Crystal, Functional, Remark, Schottky barrier Φ_n [eV]
hexagonal Co (0001) deposited on rhombohedral LaAlO3 (11-20), ML-r²SCAN+rVV10 with HSE06 band edges, this method failed a lab check, 1.47
P-6m2 MoP(0001) on P63/mmc MnTe(0001), ML-r²SCAN+rVV10 with HSE06 band edges, this method failed a lab check, 1.04
ZrTe2 (0001) deposited on CaTiO3 (001), ML-r²SCAN+rVV10 with HSE06 band edges, this method failed a lab check, 1.70
V2B3 (010) deposited on P (010), ML-r²SCAN+rVV10 with HSE06 band edges, this method failed a lab check, 0.25